At the ML-r²SCAN level, the (801) face of ZnCu₃O₄ (#47) (from the bulk band edges) shows an ionization energy of 5.12 eV.
At the ML-r2SCAN+U level, the (110) face of Co₅O₈ (#12) (from the bulk band edges) shows an ionization energy of 6.25 eV.
According to ML-r²SCAN, the (110) face of TaInMg₂O₆ (#225) (from the bulk band edges) has an ionization energy of 6.97 eV.
According to ML-HSE, the (100) face of strontium zinc oxide (#33) (from the bulk band edges) has an ionization energy of 5.03 eV.
According to ML-HSE, the (101) face of chalcopyrite BeGeAs₂ (from the bulk band edges) has an ionization energy of 4.85 eV.
According to ML-HSE, the (11-1) surface of Ba3OSe2 (C2/c) (from the bulk band edges) has an ionization energy of 4.59 eV.
According to ML-HSE, the (11̄2) face of ZnK₄O₃ (#2) (from the bulk band edges) has an ionization energy of 3.04 eV.
At the ML-HSE level, the (001) face of ordered Ba₃Hf₀.₅Zr₀.₅Te₂.₅Se₂.₅ (#4) (from the bulk band edges) shows an ionization energy of 4.58 eV.
At the ML-HSE level, the (20-1) surface of SrZnS2 (C2/c) (from the bulk band edges) shows an ionization energy of 5.84 eV.
According to ML-r²SCAN, the (111̄) face of PtCu₂Y₂Ba₃O₁₀ (#12) (from the bulk band edges) has an ionization energy of 3.69 eV.
According to ML-HSE, the (041) surface of CsYZnS3 (Cmcm) (from the bulk band edges) has an ionization energy of 5.69 eV.
According to ML-HSE, the (10-1) surface of Ba2MnO3 (C2/c) (from the bulk band edges) has an ionization energy of 3.23 eV.
According to ML-HSE, the (001) face of BiLuSe₃ (#62) (from the bulk band edges) has an ionization energy of 5.97 eV.
At the ML-r2SCAN+rVV10 level, the (111) face of SrH₆Mo₄O₁₆ (#2) (from the bulk band edges) shows an ionization energy of 7.96 eV.
According to ML-r2SCAN+U, the (111) surface of Sr2B2Cr3WSe12 (C2/m) (from the bulk band edges) has an ionization energy of 5.19 eV.
According to ML-r²SCAN, the (001) face of YO₂K (#11) (from the bulk band edges) has an ionization energy of 2.56 eV.